Al₄PtO₈ (space group P2₁) | ML-r2SCAN meta-GGA | formation energy -2.6 eV per atom
MnGeSi₂N₅ (space group P2₁/m), (011) slab | ML-r2SCAN+rVV10 | surface energy 1.6 J/m²
Zn₃MoO₆ (space group P3) | ML-r2SCAN meta-GGA | formation energy -1.8 eV per atom
Ti₇InSi₁₄Sn₃Pt₂₉ (space group I4mm) | ML-r2SCAN meta-GGA | bulk modulus 185 GPa
Ta₂Se contact to monolayer SnS₂ | ML-r2SCAN+rVV10 | unrelaxed work of separation 0.4 J/m²
Be₃₁NiO₃₂ (space group Fmm2), (210) slab, from the bulk band edges | ML-HSE06 hybrid DFT | ionization potential 6.6 eV
Zn(101̄0) contact to monolayer PtTe₂ | ML-r2SCAN+rVV10 with HSE06 band edges (remark: this method failed a lab check) | electron barrier 0.7 eV
Na₂ZrFe₂Te₂O₈ (space group P1) | ML-r2SCAN meta-GGA (remark: without LO-TO splitting) | highest zone-center phonon frequency 733 cm⁻¹
SrTiO₃ (space group C2/c) | ML-r2SCAN meta-GGA | static dielectric constant 12
CuPd(110) deposited on Mg₂SiO₄(100) | ML-r2SCAN+rVV10 with HSE06 band edges | electron barrier 3.8 eV
Fm-3m TaC(100) on Fm-3m Rb2Te(110) | ML-r2SCAN+rVV10 with HSE06 band edges (remark: this method failed a lab check) | electron barrier 0.7 eV
Sr2ScPt4Ge3 (space group P-4m2) | ML-r2SCAN meta-GGA | formation energy -0.9 eV per atom